Surrogate-model predictions

[ML-predicted HSE] InGaZnO4 (P2/m), Ag on In's site next to interstitial Li, an ordered alloy (remark: shallow levels aren't counted): transition level above valence band (+1/0) = 0.38 eV
[surrogate r²SCAN] ordered zinc-blende In0.5Ga0.5As (P-4m2), diffusion of the Se_As-V_As complex, q=0: migration barrier = 2.54 eV
[ML-estimated HSE] alpha-aluminium oxide, nearest-neighbor Fe_i–Si_Al pair: binding energy (positive if they attract) (between neutral defects) = 1.29 eV
[estimated HSE] zincite (zinc(II) oxide), nearest-neighbor Li_i–C_i pair: binding energy (positive if they attract) (C_i(+1) + Li_i(+1) → C_i–Li_i(+2)) = -0.26 eV